Estimated by a model fitted to DFT

titanium dioxide in I4₁/amd, tetragonal, Si hopping between interstitial positions, anatase, +2 charge state by surrogate DFT-r2SCAN → migration barrier 1.34 eV
aluminum oxide in R3̄c, rhombohedral, Co hopping between interstitial positions, corundum, neutral by ML-estimated DFT-r2SCAN → migration barrier 1.77 eV